Surrogate-model predictions

With ML-r2SCAN+rVV10, we obtain for hexagonal Pm(0001) on orthorhombic Cu3Sn(100) a work of separation W_sep of 2.65 J/m².
Calculations on Fm-3m Ca(110) on Fd-3m PrPt2(110) with ML-r2SCAN+rVV10 yield a work of separation W_sep of 2.46 J/m².